Machine-learning estimates, not calculations

{"formula": "polar orthorhombic HfO2", "case": "Sc on the Hf site paired with a Cu_i interstitial", "xc": "ML-predicted HSE06", "remark": "shallow levels aren't counted", "0/-2 charge-state transition energy above the VBM [eV]": 5.12}
{"formula": "rutile SnO2", "case": "single Ag atom replacing Sn as a nearest neighbour of substitutional Y on the Sn site", "xc": "ML-estimated HSE06", "remark": "shallow levels aren't counted", "-2/-3 level relative to the VBM [eV]": 2.04}
{"formula": "cubic diamond (C)", "case": "Br on C's site next to a vacancy of C", "xc": "estimated HSE06", "remark": "shallow levels aren't counted", "transition level for +1/0 relative to the VBM [eV]": 2.18}
{"formula": "α-quartz SiO2", "case": "substitutional Ge on the Si sublattice next to an extra, interstitial Cu atom", "xc": "estimated HSE06", "remark": "shallow levels aren't counted", "+2/+1 ionization level above the VBM [eV]": 1.32}